Machine-learning estimates for materials that may not exist (not calculations)

We ran an ML model of the study of a defect (r2SCAN, against HSE06's band edges) on a N_Se center in MgZn₃Se₄ (space group P4̄3m, #215) (remark: further charges may be stable) and found that its E_f(defect) at EF = (EV + EC)/2 for the most favorable chemical potentials is 1.68 eV.
We ran ML-r2SCAN with HSE06 band edges on a N_O center in Cs₂ZnO₂ (space group Pmm2, #25) (growth conditions giving the lowest defect formation energy) (remark: further charges may be stable) and found that its formation energy with the Fermi level at midgap is 2.50 eV.
When a Te_As center in Zn₄As₂O₉ (space group P2₁, #4) is calculated with an ML model of the study of a defect (r2SCAN, against HSE06's band edges, with one trapped carrier's self-interaction removed) (remark: further charges may be stable), the E_f(defect) at EF = (EV + EC)/2 for the most favorable chemical potentials is 0.57 eV.
We ran ML-r2SCAN with HSE06 band edges on a La_Ca center in Ca₂ZrO₄ (space group Pbam, #55) (growth conditions giving the lowest defect formation energy) (remark: further charges may be stable) and found that its formation energy with the Fermi level at midgap is -1.30 eV.
We ran ML-r2SCAN with HSE06 band edges on a Sᵢ center in C₁₄H₁₁NO₄S (space group P1̄, #2) (growth conditions giving the lowest defect formation energy) (remark: further charges may be stable) and found that its formation energy with the Fermi level at midgap is 1.04 eV.
We ran ML-r2SCAN with HSE06 band edges on a Hᵢ center in CaZnSi₂O₆ (space group C2/c, #15) (growth conditions giving the lowest defect formation energy) (remark: further charges may be stable) and found that its formation energy with the Fermi level at midgap is 1.12 eV.
When a V_Sr center in SrSi₂O₅ (space group Pnma, #62) (growth conditions giving the lowest defect formation energy) is calculated with ML-r2SCAN with HSE06 band edges (remark: further charges may be stable), the formation energy with the Fermi level at midgap is 2.07 eV.
We ran ML-r2SCAN with HSE06 band edges on a Hᵢ center in NaLi₃SiO₄ (space group I4₁/a, #88) (growth conditions giving the lowest defect formation energy) (remark: further charges may be stable) and found that its formation energy with the Fermi level at midgap is 1.53 eV.
We ran an ML model of the study of a defect (r2SCAN, against HSE06's band edges) on a Fᵢ center in TiO₂ (space group I4₁/amd, #141) (remark: further charges may be stable) and found that its E_f(defect) at EF = (EV + EC)/2 for the most favorable chemical potentials is 2.22 eV.
When Al on Zn's site in La2ZnTiO6 (space group P21/c) (in the growth that favours it most) is calculated with ML-r2SCAN with HSE06 band edges (remark: further charges may be stable), the formation energy with the Fermi level at midgap is -0.59 eV.
When an Oᵢ center in Ca₄Ti₃O₁₀ (space group Fmm2, #42) (growth conditions giving the lowest defect formation energy) is calculated with ML-r2SCAN with HSE06 band edges (remark: further charges may be stable), the formation energy with the Fermi level at midgap is 1.80 eV.
When an Al_Se center in CaAl₂Se₄ (space group Fddd, #70) (growth conditions giving the lowest defect formation energy) is calculated with ML-r2SCAN+rVV10 with HSE06 band edges (remark: further charges may be stable), the formation energy with the Fermi level at midgap is 3.33 eV.
When F on O's site in BaBiO3 (space group P21/c) (in the growth that favours it most) is calculated with ML-r2SCAN with HSE06 band edges (remark: further charges may be stable), the formation energy with the Fermi level at midgap is 0.61 eV.
When Ru vacancy in RuGe4P4 (space group P1) (in the growth that favours it most) is calculated with ML-r2SCAN with HSE06 band edges (remark: further charges may be stable), the formation energy with the Fermi level at midgap is 2.39 eV.
We ran ML-r2SCAN with HSE06 band edges on Cl on O's site in Er2OS2 (space group P21/c) (in the growth that favours it most) (remark: further charges may be stable) and found that its formation energy with the Fermi level at midgap is 1.31 eV.
We ran ML-r2SCAN+rVV10 with HSE06 band edges on B on C's site in Ba3C4N2 (space group P21/c) (in the growth that favours it most) (remark: further charges may be stable) and found that its formation energy with the Fermi level at midgap is 0.93 eV.